Estimates, from a fitted model

We take the ML-estimated atomic volume of CaSn2.9Ge0.1Rh to be 23.9 Å³ per atom.
Datasheet — BaAgB3O6
ML-estimated band-gap energy ........ 3.3 electron volts
Exercise 4. Use the fact that the ML-estimated Debye temperature Θ_D of Ba2CeReO6 is 346 K.
Right, the ML-estimated optical refractive index of Eu2B4O9 is 2.03.
The ML-estimated mean atomic volume of Cs2Ru3SeBr15 (room temperature) is 32.5 Å³.
Thanks — so Sr(TbSe2)2 has an ML-estimated forbidden gap of 2.50 electron volts, right?
Reminder to self: ML-estimated fundamental gap of KLa3GeS7 = 3.13 eV.
The ML-estimated band gap of tetragonal RbLuMo4O10 (P42/nbc) is 1.5 eV.
As discussed, the ML-estimated fundamental band gap of Dy0.1Lu0.9VO4 is 3.65 eV.
In contrast, cubic La0.89Fe3.9Mn0.1Sb12.02 (Im-3) has an ML-estimated phonon thermal conductivity of 1.70 W/mK.
Ba1.425Sr1.425O4 displays an ML-estimated thermal conductivity of 1.93 W/(m K).
Sc2BPt5S has an ML-estimated hardness of approximately 2.74 GPa.
Mn2.9Rh0.1As has an ML-estimated resistivity of 520 μΩ cm.
We note that LaCoGe2 has an ML-estimated bulk modulus K of 101 gigapascals.
fwiw the ML-estimated band gap of Pr2Sm6PbS13 is 1.57 electronvolts
The ML-estimated band gap of Sr2GdTaO6 has a value of 4.60 eV.